Surrogate-model predictions

We ran estimated HSE on a Li–Zr defect pair (Li_Al–Zr_Al) in alpha-aluminum oxide (remark: shallow levels aren't counted) and found that its (+/0) donor level above the valence band is 0.85 eV. We ran ML-estimated HSE on a Fe–Sc defect pair (Fe_Hf–Sc_Hf) in baddeleyite-type hafnia (remark: shallow levels aren't counted) and found that its (-/2-) double acceptor level above the valence band is 1.41 eV. We ran ML-predicted HSE on N on Si's site next to Re on C's site in 4H-SiC (space group P63mc) (remark: shallow levels aren't counted) and found that its (+/0) donor level above the valence band is 2.06 eV. When an As–F defect pair (As_O–F_O) in monoclinic HfZrO4 (HZO) (space group Pc) (modeled as an ordered alloy) is calculated with ML-predicted HSE (remark: shallow levels aren't counted), the (2+/0) transition level above the valence band is 2.38 eV. We ran surrogate HSE on a La–Li defect pair (La_Zr–Li_i) in monoclinic zirconium dioxide (space group P21/c) (remark: shallow levels aren't counted) and found that its (2+/+) double donor level above the valence band is 0.27 eV. We ran ML-predicted HSE on an Al–F defect pair (Al_C–F_i) in cubic diamond (carbon) (remark: shallow levels aren't counted) and found that its (-/2-) double acceptor level above the valence band is 3.2 eV. When interstitial Cr next to interstitial N in α-quartz SiO2 (space group P3221) is calculated with ML-predicted HSE (remark: shallow levels aren't counted), the (0/-) acceptor level above the valence band is 6.36 eV. We ran ML-predicted HSE on a Se–Be defect pair (Se_Si–Be_i) in diamond cubic silicon (space group Fd-3m) (remark: shallow levels aren't counted) and found that its (2+/+) double donor level above the valence band is 0.56 eV. We ran ML-estimated HSE on a Na–Zn defect pair (Na_Hf–Zn_Hf) in hafnon (hafnium orthosilicate) (remark: shallow levels aren't counted) and found that its (2-/3-) triple acceptor level above the valence band is 1.77 eV. When a pair made of Ga-site La and the vanadium interstitial in wurtzite gallium(III) nitride (space group P63mc) is calculated with ML-predicted HSE (remark: shallow levels aren't counted), the (+/0) donor level above the valence band is 2.89 eV.